{"formula": "Zr(0001) deposited on WO₂(100)", "xc": "ML-r2SCAN+rVV10", "remark": "this method failed a lab check", "work of separation [J m-2]": 3.40}
{"formula": "Ni(111) on KTaO3(110) (cubic perovskite structure)", "xc": "ML-r2SCAN+rVV10", "remark": "this method failed a lab check", "work of separation [J m-2]": 1.12}
{"formula": "La(111) deposited on AlF₃(011̄2)", "xc": "ML-r2SCAN+rVV10", "remark": "this method failed a lab check", "work of separation [J m-2]": 1.13}
{"formula": "Ca(001) deposited on YSi(111)", "xc": "ML-r2SCAN+rVV10", "remark": "this method failed a lab check", "work of separation [J m-2]": 1.33}
{"formula": "K(110) deposited on Al-terminated LiAlO₂(101)", "xc": "ML-r2SCAN+rVV10", "remark": "this method failed a lab check", "work of separation [J m-2]": 1.01}
{"formula": "CuAu(101) on MgTiO3(0001) (ilmenite structure)", "xc": "ML-r2SCAN+rVV10", "remark": "this method failed a lab check", "work of separation [J m-2]": 0.80}
{"formula": "Ir(001) deposited on Zr-terminated ZrB₂(0001)", "xc": "ML-r2SCAN+rVV10", "remark": "this method failed a lab check", "work of separation [J m-2]": 6.38}
{"formula": "Sc(0001) deposited on anatase-type TiO₂(001)", "xc": "ML-r2SCAN+rVV10", "remark": "this method failed a lab check", "work of separation [J m-2]": 3.31}
{"formula": "NiAl(110) deposited on ReO₃(110)", "xc": "ML-r2SCAN+rVV10", "remark": "this method failed a lab check", "work of separation [J m-2]": 1.31}
{"formula": "TiN(001) on B-ended ScB2(0001) (aluminium diboride structure)", "xc": "ML-r2SCAN+rVV10", "remark": "this method failed a lab check", "work of separation [J m-2]": 3.28}
{"formula": "Zn(0001) on B-ended VB2(0001) (aluminium diboride structure)", "xc": "ML-r2SCAN+rVV10", "remark": "this method failed a lab check", "work of separation [J m-2]": 1.84}
{"formula": "Sr(111) deposited on CuAlO₂(011̄2)", "xc": "ML-r2SCAN+rVV10", "remark": "this method failed a lab check", "work of separation [J m-2]": 1.26}
{"formula": "Pd(001) deposited on Mo₅Si₃(101)", "xc": "ML-r2SCAN+rVV10", "remark": "this method failed a lab check", "work of separation [J m-2]": 4.50}
{"formula": "Sb(0001) deposited on C49-type TiSi₂(111)", "xc": "ML-r2SCAN+rVV10", "remark": "this method failed a lab check", "work of separation [J m-2]": 0.66}
{"formula": "Hf(0001) deposited on YTaO₄(1̄11)", "xc": "ML-r2SCAN+rVV10", "remark": "this method failed a lab check", "work of separation [J m-2]": 2.13}
{"formula": "Au(111) deposited on Ga-terminated Ti₂GaC(0001)", "xc": "ML-r2SCAN+rVV10", "remark": "this method failed a lab check", "work of separation [J m-2]": 2.54}